Estimates for ideal, clean interfaces

With estimated r²SCAN+rVV10, we obtain for cubic ZrOS(100) covered by tetragonal CoPt(100) (remark: this method failed a lab check: work of separation) a work of separation W_sep of 2.29 J/m².
With estimated r²SCAN+rVV10, we obtain for hexagonal Sr(10-10) covered by cubic La(100) a work of separation W_sep of 1.08 J/m².
With estimated r²SCAN+rVV10, we obtain for rhombohedral Ba2BiSbO6(01-12) covered by tetragonal PbClF(001) a work of separation W_sep of 0.52 J/m².
With estimated r²SCAN+rVV10, we obtain for Im-3m Ta(110) on Fd-3m ZrMo2(100) a work of separation W_sep of 4.52 J/m².